Estimated by a model fitted to DFT

* 4H-SiC, pair made of a gallium atom occupying a silicon lattice site and an interstitial cobalt atom: ML-estimated HSE06 pair binding energy for Fermi level at the conduction band minimum (positive means attraction) 0.16 eV
* baddeleyite-type HfO2, pair made of a selenium atom occupying an oxygen lattice site and an interstitial fluorine atom: ML-HSE06 pair binding energy for neutral defects (positive means attraction) 1.42 eV
* Si, pair made of an interstitial cobalt atom and an interstitial iron atom: ML-predicted HSE06 pair binding energy for (Co_i–Fe_i)[0] from Co_i[0] + Fe_i[0] (positive means attraction) 0.34 eV
* monoclinic ZrO2 (P21/c, No. 14), pair made of a manganese atom occupying a zirconium lattice site and an interstitial copper atom: ML-HSE06 pair binding energy for neutral defects (positive means attraction) 4.01 eV
* α-Al2O3 (R-3c), vacancy of Al next to a vacancy of Al: ML-estimated HSE06 pair binding energy for (V_Al–V_Al)[5−] from V_Al[3−] + V_Al[2−] (positive means attraction) -1.08 eV
* beta-Ga2O3, pair made of a calcium atom occupying a gallium lattice site and a vacancy on the gallium sublattice: ML-HSE06 pair binding energy for (Ca_Ga–V_Ga)[+] from Ca_Ga[0] + V_Ga[+] (positive means attraction) 1.48 eV
* Ge, pair made of substitutional sulfur and an interstitial chromium atom: ML-HSE06 pair binding energy for neutral defects (positive means attraction) 1.39 eV
* GaN, pair made of a tellurium atom occupying a nitrogen lattice site and an yttrium atom occupying a gallium lattice site: ML-HSE06 pair binding energy for (Te_N–Y_Ga)[+] from Te_N[+] + Y_Ga[0] (positive means attraction) -0.02 eV
* alpha-quartz SiO2, pair made of a nitrogen atom occupying an oxygen lattice site and an interstitial carbon atom: ML-HSE06 pair binding energy for (N_O–C_i)[3−] from N_O[−] + C_i[2−] (positive means attraction) -1.06 eV
* 2H-WSe2 (P63/mmc, No. 194), pair made of a vacancy on the tungsten sublattice and an interstitial carbon atom: ML-estimated HSE06 pair binding energy for Fermi level in the middle of the gap (positive means attraction) 3.14 eV
* A-type La2O3, pair made of a scandium atom occupying a lanthanum lattice site and an interstitial nickel atom: ML-predicted HSE06 pair binding energy for (Sc_La–Ni_i)[3+] from Sc_La[0] + Ni_i[3+] (positive means attraction) 0.67 eV
* ZnO, pair made of a molybdenum atom occupying a zinc lattice site and interstitial zinc: surrogate HSE06 pair binding energy for (Mo_Zn–Zn_i)[5+] from Mo_Zn[3+] + Zn_i[2+] (positive means attraction) -2.39 eV
* AlN, pair made of a beryllium atom occupying an aluminum lattice site and a rhenium atom occupying an aluminum lattice site: ML-estimated HSE06 pair binding energy for (Be_Al–Re_Al)[+] from Be_Al[−] + Re_Al[2+] (positive means attraction) 1.16 eV
* h-BN (P63/mmc), C on B's site next to Fe on B's site: ML-predicted HSE06 pair binding energy for (C_B–Fe_B)[2−] from C_B[−] + Fe_B[−] (positive means attraction) 0.62 eV
* GaAs, pair made of a carbon atom occupying a gallium lattice site and a copper atom occupying a gallium lattice site: ML-estimated HSE06 pair binding energy for Fermi level at the conduction band minimum (positive means attraction) 0.62 eV
* anatase (TiO2), pair made of a carbon atom occupying an oxygen lattice site and a hafnium atom occupying a titanium lattice site: ML-estimated HSE06 pair binding energy for Fermi level at the host's own trapped hole's level (positive means attraction) -0.01 eV